Estimates, from a fitted model

# ML-estimated band-gap energy [eV]; ML-estimated ΔH_f [eV atom⁻¹]; ML-estimated shear modulus [GPa]; ML-estimated zero-frequency dielectric constant
As2 Ba1 O8 Zr1 | 4.77 -2.49 33.6 13
Y2Tl5As3Se10 | 1.22 -0.74 14.4 38
NaCa0.1Sr0.9As | 1.38 -1.00 25.7 16
Rb$_{2}$Te$_{0.9}$Se$_{0.1}$ | 2.69 -1.20 5.7 5.6
Li1 Nd1 S2 | 2.97 -2.06 30.3 18
Cs1 Hg1 Sb1 | 0.48 -0.41 12.0 14
Ag9 S15 Sb5 | 1.73 -0.19 10.8 18
Ge3 S12 Sb4 | 2.02 -0.35 13.9 26
TaCuSe3 | 0.78 -0.68 21.5 19
Ge0.3Sn0.7S2 | 2.71 -0.48 13.9 10
C$_{0.9}$Si$_{0.1}$O$_{2}$ | 8.04 -1.58 8.6 3.0
Ba$_{0.3}$As$_{0.7}$S$_{3}$ | 2.41 -0.50 10.3 9
As4Hg7GeBr6 | 1.61 -0.39 11.2 18
C8GeN6 (P31m) | 4.91 0.41 9.6 3.8
InAs$_{0.17}$Sb$_{0.83}$ | 0.12 -0.16 23.2 16
Mg$_{0.75}$Sr$_{0.25}$S | 4.22 -1.91 42.0 12
hexagonal Mg3 P3 Sm1 (P6$_{3}$/mmc, no. 194) | 1.24 -1.07 41.7 18
Al8 Ba1 Mo1 O18 Sr2 | 4.32 -3.25 45.4 11
Bi$_{2}$Te$_{1.02}$O$_{1.98}$ | 0.52 -0.95 36.0 140
Be1 Cl4 K2 | 7.68 -2.11 8.2 5.5
Ca3 Nd1 P3 | 1.15 -1.42 36.3 21
Cu$_{1.25}$K$_{0.75}$GeS$_{3}$ | 2.24 -0.68 19.8 9
monoclinic N1 Si1 (C2/m, no. 12) | 3.64 -1.17 74 7.1
Lu$_{0.24}$Tm$_{0.76}$VO$_{4}$ | 3.65 -3.17 55 11
KInSe$_{1.98}$O$_{0.02}$ | 2.53 -1.05 13.3 10
Cs1 Ge1 Nd1 Se4 | 2.33 -1.35 12.0 11
rhombohedral Mn$_{1.09}$Ca$_{3}$Ni$_{0.91}$O$_{6}$ (R-3c, no. 167) | 2.14 -2.61 76 14
Cs3Na(WO4)2 | 5.30 -2.34 13.6 7.0
As2 Cu1 O7 Sr1 | 3.01 -1.82 32.0 8
F1 Ir1 N1 | 1.43 -0.45 73 11
Cs2 Ge1 Hg1 Te4 | 1.11 -0.63 7.2 10
FeSeF | 1.53 -1.34 26.6 12